Rough figures, taken from calculations and perturbed at random.

For SbI3 on ZrS2 (remark: this method failed a lab check: barrier for holes), approximate r2SCAN+rVV10 with HSE06 band edges gives the hole barrier from the lower sheet into the upper as about -0.29 eV.
In the approximate r2SCAN+rVV10 with HSE06 band edges description of a MoSe$_2$/PbFI heterobilayer (remark: this method failed a lab check: barrier for holes), the hole barrier from the lower sheet into the upper is about -1.28 eV.
Turning to a MoO$_3$/PtO$_2$ heterobilayer (remark: this method failed a lab check: barrier for holes), the approximate r2SCAN+rVV10 with HSE06 band edges hole barrier from the lower sheet into the upper amounts to about 0.84 eV.
Approximate r2SCAN+rVV10 with HSE06 band edges puts the hole barrier from the lower sheet into the upper for a PtTeS/WSi$_2$N$_4$ heterobilayer (remark: unreliable, as it has next to no gap; this method failed a lab check: barrier for holes) at about 0.59 eV.
For the hole barrier from the lower sheet into the upper of a CF/SnSe$_2$ heterobilayer (remark: this method failed a lab check: barrier for holes), approximate r2SCAN+rVV10 with HSE06 band edges yields 2.04 eV.
Applied to Mo0.75W0.25Se2 on WSTe (remark: this method failed a lab check: barrier for holes), approximate r2SCAN+rVV10 with HSE06 band edges gives the hole barrier from the lower sheet into the upper as 0.28 eV.
The hole barrier from the lower sheet into the upper that approximate r2SCAN+rVV10 with HSE06 band edges assigns to an InSe/HfNI heterobilayer (remark: this method failed a lab check: barrier for holes) is about 1.06 eV.
The hole barrier from the lower sheet into the upper obtained with approximate r2SCAN+rVV10 with HSE06 band edges for a MoS$_2$/GaSe heterobilayer (remark: this method failed a lab check: barrier for holes) is about 0.22 eV.
For a PtSe$_2$/SnSb$_2$Te$_4$ heterobilayer (remark: this method failed a lab check: barrier for holes), the approximate r2SCAN+rVV10 with HSE06 band edges hole barrier from the lower sheet into the upper is 0.9 eV.
